Estimates from a network trained on simulations for materials that may not exist.

[ML-r²SCAN] AsBe2S(1 1 0) surface [P4/mmm]: specific surface energy = 0.32 J/m2
[ML-r²SCAN] WO2 [P21/c], (010) surface: specific surface energy = 1.99 J/m2
[ML-r²SCAN] CuGe4O9(11-21) surface [P321]: specific surface energy = 0.93 J/m2
[ML-r2SCAN+rVV10] As2CrCuSe6(0 0 1) surface [C2]: specific surface energy = 0.18 J/m2
[ML-r²SCAN] AlAs16Be8Sn7(1 0 1) surface [I-4]: specific surface energy = 0.86 J/m2
[ML-r²SCAN] ordered Ba0.8Ca0.2TiO3(0 1 0) surface [Cm]: specific surface energy = 1.20 J/m2
[ML-r²SCAN] Pd2YZn2(1 0 3) surface [I4/mmm]: specific surface energy = 1.19 J/m2
[ML-r²SCAN] ordered MgTe0.25Se0.5S0.25(1 0 0) surface [P-4m2]: specific surface energy = 0.50 J/m2
[ML-r2SCAN+rVV10] MgSO4 [Cmcm], (131) surface: specific surface energy = 0.69 J/m2
[ML-r²SCAN] BIr2(1 1 1) surface [Pnnm]: specific surface energy = 2.06 J/m2
[ML-r²SCAN] B2N3Th2(1 1 1) surface [Pnnm]: specific surface energy = 1.44 J/m2
[ML-r²SCAN] Hf6Ti23 [Fm-3m], (211) surface: specific surface energy = 2.03 J/m2